Output of a DFT surrogate for known or invented materials (not calculations):

[ML-DFT-r2SCAN] BeMnSi2Ti(1 1 0) slab (space group Pm, #6): work function φ = 4.51 eV
[ML-r2SCAN+rVV10] film of Co (0001) on Mo2B (101) (CuAl2 structure) (remark: this method failed a lab check): ideal work of separation (W_sep) = 4.59 J/m²